Surrogate-model predictions

a film of FeNi3(111) (Pm-3m) on B(10-11) (R-3m) was studied in ML-r2SCAN+rVV10 (remark: this method failed a lab check: work of separation), where its work of separation equals 4.43 J/m².

a film of Ta5N6(0001) (P63/mcm) on Si(100) (Fd-3m) was studied in ML-r2SCAN+rVV10 (remark: this method failed a lab check: work of separation), where its work of separation equals 2.51 J/m².

a film of Y2Ge2O7(001) (P43212) on KCl(100) (Fm-3m) was studied in ML-r2SCAN+rVV10, where its work of separation equals 0.44 J/m².

Within ML-r2SCAN+rVV10, a film of TaN(100) (Fm-3m) on Pd2B(010) (Pnnm) is found to have a work of separation of 2.34 J/m².

P-3m1 SrZn2P2(0001) on P63/mmc WS2(0001) was studied in ML-r2SCAN+rVV10, where its work of separation equals 0.36 J/m².

a film of Co2AlSi2(0001) (P-3m1) on LiPd(0001) (P-6m2) was studied in ML-r2SCAN+rVV10, where its work of separation equals 3.1 J/m².

a film of ZnSnAs2(110) (I-42d) on Mg2Sn(110) (Fm-3m) was studied in ML-r2SCAN+rVV10, where its work of separation equals 1.09 J/m².

Within ML-r2SCAN+rVV10, a film of HfN(100) (Fm-3m) on BaCl2(100) (Pnma) (remark: this method failed a lab check: work of separation) is found to have a work of separation of 0.7 J/m².

a film of Pt2Ge(10-11) (P-62m) on MgPd(100) (Pm-3m) was studied in ML-r2SCAN+rVV10, where its work of separation equals 3.08 J/m².

Pm-3m FeNi3(111) on F-43m GaSb(100) was studied in ML-r2SCAN+rVV10 (remark: this method failed a lab check: work of separation), where its work of separation equals 2.3 J/m².

Within ML-r2SCAN+rVV10, a film of Co2MnGa(110) (Fm-3m) on Pd3Sn(111) (Pm-3m) is found to have a work of separation of 3.42 J/m².

Within ML-r2SCAN+rVV10, a film of Ag2SeO4(011) (Fddd) on BaTiO3(010) (Amm2) is found to have a work of separation of 1.32 J/m².

Within ML-r2SCAN+rVV10, a film of CsH(110) (Fm-3m) on GdGaO3(001) (Pnma) is found to have a work of separation of 0.61 J/m².

Within ML-r2SCAN+rVV10, a film of LaNi2(110) (Fd-3m) on TiSi2(021) (Cmcm) is found to have a work of separation of 3.39 J/m².

Within ML-r2SCAN+rVV10, a film of ZnAs2(100) (P21/c) on MgSe(100) (Fm-3m) is found to have a work of separation of 0.4 J/m².

Within ML-r2SCAN+rVV10, a film of LaSn3(111) (Pm-3m) on HfSi(001) (Pnma) is found to have a work of separation of 1.82 J/m².

Within ML-r2SCAN+rVV10, a film of LaRu2(100) (Fd-3m) on HfH2(101) (I4/mmm) is found to have a work of separation of 2.71 J/m².

a film of Fe(110) (Im-3m) on RbTmS2(10-14) (R-3m) was studied in ML-r2SCAN+rVV10 (remark: this method failed a lab check: work of separation), where its work of separation equals 1.64 J/m².

Within ML-r2SCAN+rVV10, a film of ZrH2(101) (I4/mmm) on PtGe(011) (Pnma) is found to have a work of separation of 2.25 J/m².

Within ML-r2SCAN+rVV10, Au(001) on PbF2(111) (remark: this method failed a lab check: a work of adhesion's change between two substrates) is found to have a work of separation of 0.61 J/m².

a film of ScPt(110) (Pm-3m) on Zr3Te(110) (I-4) was studied in ML-r2SCAN+rVV10, where its work of separation equals 3.01 J/m².

a film of SrNbO3(100) (Pnma) on Sm2O2Se(01-11) (P-3m1) was studied in ML-r2SCAN+rVV10 (remark: this method failed a lab check: work of separation), where its work of separation equals 1.86 J/m².

I4/mcm Co2B(101) on Fm-3m Ir(111) was studied in ML-r2SCAN+rVV10, where its work of separation equals 5.07 J/m².

Within ML-r2SCAN+rVV10, a film of MoGe2(001) (Pnma) on AlGaN2(010) (Pmc21) [wurtzite (10-10)] (remark: this method failed a lab check: work of separation) is found to have a work of separation of 2.11 J/m².